Read every value below as a machine-learned estimate of what the stated method would give, not as a calculation or measurement. Some random noise has been added.

When S at a site normally held by Si at the boundary between Si(001) and a film of amorphous Ba0.8La0.2O1.1 (remark: an idealized interface; a learned potential made the glass) is treated with surrogate r2SCAN, the segregation energy (final minus initial energy as the dopant leaves the semiconductor interior for the best interface site) is -3.03 eV.
At the surrogate HSE06 level, the total binding energy (fully separated minus clustered, neutral charge states throughout) for the vacancy-dopant cluster BSn3V in germanium is 1.9 eV.
Based on surrogate r2SCAN, the work of separation for an overlayer of Sn(100) on TiSi2(010) (C49 structure) with F at 4.0 atoms per nm² at the buried interface (remark: not checked against measurements) is estimated at 0.7 J/m².
If you need the segregation energy per dopant atom for As substituting for Si placed at the Mo (bcc)-on-Si(111) interface (remark: an idealized interface), surrogate r2SCAN gives -0.9 eV.
With surrogate HSE06, the pairwise binding energy for a single Se atom replacing Ge as a nearest neighbour of Sr at a site normally held by Ge in Ge (remark: all defects neutral) is 2.33 eV.
The surrogate HSE06 pair stabilization energy (energy saved by combining two neutral defects into a neutral complex) for Sr on the Si sublattice paired with one Mo atom in place of a host Si atom at nearest-neighbour distance in silicon is 2.55 eV.
For a layer of La(111) on a substrate of TaB(111) (CrB structure) with 1.43 ML of N sandwiched between them (remark: this method has passed no lab check, and failed one on pairs that react), the work of adhesion (energy per area to part the interface into relaxed surfaces, leaving the impurity where the energy is lower) at the surrogate r2SCAN+rVV10 level of theory is 2.3 J/m2.
